Crystal & Symmetry & System & Theory & Result \\
\hline
BiMg₂O₆P & Cmcm & (130) slab & an ML model of the study of adsorption in HSE06+D4 (starting from r2SCAN's structures) & adsorption energy of H by HSE06+D4 0.62 eV \\
MnNb₃AlGe₃Pd₄ & Cmmm & (120) slab & ML-RPBE & adsorption energy of O by RPBE -1.33 eV \\
Ra₆GeO₅ & C2/m & (10-1) slab & ML-RPBE & adsorption energy of O by RPBE -1.01 eV \\
Ga₄ZnTi₃ & Pmna & (010) slab & an ML model of the study of adsorption in HSE06 (starting from r2SCAN's structures) & adsorption energy of H by HSE06 -0.33 eV \\
Ni₃As₂O₈ & P2₁/c & (011) slab & ML-BEEF-vdW, on RPBE's structures & adsorption energy of H by BEEF-vdW 0.04 eV \\
Nb₂PC & P6₃/mmc & (0001) slab & ML-RPBE & adsorption energy of N by RPBE -1.13 eV \\
Nb₁₀Si₆C & P-31m & (21-30) slab & ML-RPBE & adsorption energy of O by RPBE -1.66 eV \\
SnRhPt & P4/nmm & (111) slab & ML-RPBE & adsorption energy of COOH by RPBE -0.76 eV \\
Pd₁₆S₇ & I-43m & (211) slab & an ML model of the study of adsorption in HSE06+D4 (starting from r2SCAN's structures) & adsorption energy of H by HSE06+D4 -0.59 eV \\
Cr3Al & Pm-3n & (100) surface & ML-RPBE & adsorption energy of H by RPBE -0.65 eV \\
Zn₃Y₃Ge₂ & Cmcm & (150) slab & ML-RPBE & adsorption energy of CO by RPBE -1.23 eV \\
Nb2Mn3Co & P63/mmc & (0001) surface & ML-RPBE & adsorption energy of C by RPBE 1.01 eV \\
AuBaN & C2/m & (10-1) slab & an ML model of the study of adsorption in HSE06 (starting from r2SCAN's structures) & adsorption energy of OH by HSE06 -0.59 eV \\
NaHf4S8 & F-43m & (100) surface & an ML model of the study of adsorption in HSE06+D4 (starting from r2SCAN's structures) & adsorption energy of H by HSE06+D4 0.26 eV \\
Cd₂Sc₂N & P-3m1 & (10-12) slab & ML-RPBE & adsorption energy of O by RPBE -2.05 eV \\
MgAl₁₈Zn₂Si₃Os₁₂ & C2 & (110) slab & ML-RPBE & adsorption energy of OH by RPBE -0.99 eV \\
fcc Ni & - & (111) slab & an ML model of the study of adsorption in HSE06 (starting from r2SCAN's structures) & adsorption energy of CO by HSE06 -1.73 eV \\
FeMn & Fm-3m & (100) slab & ML-RPBE & adsorption energy of H by RPBE -0.42 eV \\
RhAg₂Al₃Sc₃ & P4/m & (100) slab & an ML model of the study of adsorption in HSE06+D4 (starting from r2SCAN's structures) & adsorption energy of CO by HSE06+D4 -2.45 eV \\
Pt₂FeTa & I4/mmm & (112) slab & ML-RPBE & adsorption energy of CO by RPBE -1.31 eV \\
Bi7Cu4S12 & C2/m & (10-1) surface & an ML model of the study of adsorption in HSE06+D4 (starting from r2SCAN's structures) & adsorption energy of H by HSE06+D4 -0.32 eV \\
Hg₂Rh₄Sc₅ & I4/mmm & (001) slab & ML-RPBE & adsorption energy of H by RPBE 0.38 eV \\
CdAu₅Sr & I-4m2 & (001) slab & ML-RPBE & adsorption energy of H by RPBE 0.09 eV \\
FePrSi₂ & Cmcm & (001) slab & ML-RPBE & adsorption energy of O by RPBE -1.39 eV \\
Ta5Ti2C6 & Pmmn & (010) surface & an ML model of the study of adsorption in HSE06+D4 (starting from r2SCAN's structures) & adsorption energy of H by HSE06+D4 -0.63 eV \\
TaAgCs₂Te₄ & Fddd & (101) slab & ML-r²SCAN & adsorption energy of H by r2SCAN 1.02 eV \\
PbPdY & P-62m & (0001) slab & an ML model of the study of adsorption in HSE06 (starting from r2SCAN's structures) & adsorption energy of CO by HSE06 -1.39 eV \\
Bi₃InMn₄ & P6₃/mmc & (11-20) slab & ML-r²SCAN & adsorption energy of S by r2SCAN -1.65 eV \\
SnMn₂ZnP₄ & I-42m & (001) slab & ML-RPBE & adsorption energy of OH by RPBE -0.03 eV \\
Pt₃PdSr₄ & Pmm2 & (110) slab & an ML model of the study of adsorption in HSE06 (starting from r2SCAN+rVV10's structures) & adsorption energy of S by HSE06 -2.13 eV \\
Y3Pt2Cd3 & P-62m & (10-10) surface & ML-RPBE & adsorption energy of CO by RPBE -1.14 eV \\
ZnPt₂Sb & P4/mmm & (102) slab & ML-RPBE & adsorption energy of O by RPBE 1.19 eV \\